Rough figures, taken from calculations and perturbed at random

baddeleyite-type HfO<sub>2</sub>, Ca<sub>Hf</sub>–Ta<sub>Hf</sub> complex | approximate HSE06 | binding energy (isolated defects minus complex) for Fermi energy at mid-gap 0.61 eV
α-CaF<sub>2</sub>, V<sub>Ca</sub>–V<sub>F</sub> complex | approximate HSE06 | (−1/0) defect level below the bottom of the conduction band 8.34 eV
HfZrO4 (Pc), Ga on Hf's site next to Ti on Hf's site, an ordered alloy | approximate HSE06 | binding energy (isolated defects minus complex) for Ga<sub>Hf</sub><sup>-1</sup> + Ti<sub>Hf</sub><sup>-1</sup> ⇌ (Ga<sub>Hf</sub>–Ti<sub>Hf</sub>)<sup>-2</sup> 0.31 eV
zinc-blende Si<sub>0.5</sub>Ge<sub>0.5</sub>, B<sub>Ge</sub>–B<sub>Si</sub> complex, compositionally ordered alloy | approximate HSE06 (remark: B_Si(-1) can rearrange into a lower defect) | binding energy (isolated defects minus complex) for neutral defects -0.38 eV
α-Al<sub>2</sub>O<sub>3</sub> (R-3c), Cl<sub>O</sub>–N<sub>O</sub> complex | approximate HSE06 | binding energy (isolated defects minus complex) for Cl<sub>O</sub><sup>+1</sup> + N<sub>O</sub><sup>0</sup> ⇌ (Cl<sub>O</sub>–N<sub>O</sub>)<sup>+1</sup> 0.46 eV
4H-SiC (P63mc), Si on C's site next to interstitial O | approximate HSE06 (remark: the host may rearrange around Si_C–O_i(+4); Si_C–O_i(+4) may not be converged) | (+2/+4) defect level above the top of the valence band 0.06 eV
Si, Sn<sub>Si</sub>–V<sub>Si</sub> complex | approximate HSE06 | binding energy (isolated defects minus complex) for Fermi energy at the valence band edge 0.98 eV
GaN, Ca<sub>Ga</sub>–Ga<sub>i</sub> complex | approximate HSE06 | (0/+2) defect level below the bottom of the conduction band 0.32 eV
Y2O3 (Ia-3), F migration by the vacancy mechanism, bixbyite, on O's site, paired with a vacancy of O, charge +1 | approximate r2SCAN | ΔE<sub>m</sub> for 3D migration 2.55 eV
beta-Si<sub>3</sub>N<sub>4</sub>, Ge<sub>Si</sub>–V<sub>Si</sub> complex | approximate HSE06 (remark: Ge_Si–v_Si can rearrange into a lower defect; v_Si can rearrange into a lower defect) | binding energy (isolated defects minus complex) for neutral defects 0.1 eV